Task: estimate the ML-r2SCAN with HSE06 band edges result for Cu on In's site in InGaP2 [P-4m2] (in the growth that favours it most) (remark: further charges may be stable).
Answer: formation energy (E_F = E_g/2) 1.04 eV

Task: estimate the ML-r2SCAN with HSE06 band edges result for a Ni_Sn center in CCdTS [I-42m, tetragonal] (in the growth limit that most favours this defect) (remark: further charges may be stable).
Answer: formation energy (E_F = E_g/2) 1.23 eV